Estimated by a model fitted to DFT

Crystal	Functional	Remark	W_sep [J m⁻²]
Fm-3m Pb(100) on P41212 TeO2(100)	estimated r²SCAN+rVV10	this method failed a lab check: work of separation	0.39
Ni(111) on top of MgCO₃(101̄4)	estimated r²SCAN+rVV10	this method failed a lab check: a work of adhesion's change between two substrates	0.66
P-3m1 CaMg2Bi2(0001) on P3221 SiO2(01-11)	estimated r²SCAN+rVV10	-	1.63
δ-UO₃(110)/cubic InAs(110) stack	estimated r²SCAN+rVV10	-	0.85
hexagonal MnAs(101̄0)/rhombohedral Sb(0001) stack	estimated r²SCAN+rVV10	-	0.59
Cu₃Au(111) on top of diamond-type C(110)	estimated r²SCAN+rVV10	this method failed its lab check	2.67
Pm-3m ScAl3(110) on Fm-3m TaC(100)	estimated r²SCAN+rVV10	-	1.9
tetragonal Ti₅Se₄(110)/cubic NaBr(100) stack	estimated r²SCAN+rVV10	this method failed a lab check: work of separation	0.34
bcc K(110)/tetragonal Sn(101) stack	estimated r²SCAN+rVV10	-	0.92
orthorhombic Pd₃Te₂(110)/B2 TiRe(110) stack	estimated r²SCAN+rVV10	-	3.88
tetragonal Si₃Ge(112) [diamond structure (110)]/monoclinic SrNb₂O₆(010) stack	estimated r²SCAN+rVV10	-	1.34
tetragonal Hf₃Te₂(001)/orthorhombic Ca₂Sn(001) stack	estimated r²SCAN+rVV10	this method failed a lab check: work of separation	0.63
AgMg(110) on top of HfGeO₄(001)	estimated r²SCAN+rVV10	this method failed a lab check: a work of adhesion's change between two substrates	1.52
I-42m Cu2CdSiTe4(001) on Pbcn Rh2S3(100)	estimated r²SCAN+rVV10	-	0.94
P4/mmm CuAu(110) on I4/m Nb4N5(100)	estimated r²SCAN+rVV10	-	2.26
B20 PdGa(100)/Heusler Co₂MnGe(111) stack	estimated r²SCAN+rVV10	-	3.5
tetragonal Ta₂B(001)/trigonal BaMg₂Bi₂(0001) stack	estimated r²SCAN+rVV10	this method failed a lab check: work of separation	1.77
P-6m2 ZrTe(10-10) on Pnma YScO3(001)	estimated r²SCAN+rVV10	this method failed a lab check: work of separation	0.51
hexagonal Nb₅N₆(101̄2)/orthorhombic SrSn(010) stack	estimated r²SCAN+rVV10	-	1.23
Ca(111) on top of MgAl₂O₄(001)	estimated r²SCAN+rVV10	this method failed a lab check: a work of adhesion's change between two substrates	0.59
B2 PrMg(100)/cubic FeSi(100) stack	estimated r²SCAN+rVV10	this method failed a lab check: work of separation	3.14
rhombohedral B₆As(101̄1)/cubic ScPtSb(110) stack	estimated r²SCAN+rVV10	-	2.37
rock-salt HoS(100)/cubic BaO(100) stack	estimated r²SCAN+rVV10	this method failed a lab check: work of separation	1.43
tetragonal NbAs(103)/cubic BaSe(100) stack	estimated r²SCAN+rVV10	this method failed a lab check: work of separation	0.57
α-ThSiO₄(100)/orthorhombic Si₂CN₄(100) stack	estimated r²SCAN+rVV10	-	0.85
fcc Th(111)/hexagonal Zr₃Al₃C₅(0001) stack	estimated r²SCAN+rVV10	-	2.55
hexagonal Cd(0001)/tetragonal TlInSe₂(211) stack	estimated r²SCAN+rVV10	this method failed a lab check: work of separation	0.58
P21/c MoO2(10-1) on I4/mmm TiAl3(101)	estimated r²SCAN+rVV10	-	3.57
tetragonal Hf₅Te₄(110)/monoclinic TiO(001) stack	estimated r²SCAN+rVV10	-	1.59
rhombohedral Ni₃S₂(101̄1)/tetragonal HfO₂(100) stack	estimated r²SCAN+rVV10	this method failed a lab check: work of separation	0.78
P21/c Sr2B2O5(001) on I41/a CaWO4(001)	estimated r²SCAN+rVV10	-	0.83
Li(110) on top of Li₂O(110)	estimated r²SCAN+rVV10	this method failed a lab check: a work of adhesion's change between two substrates	0.89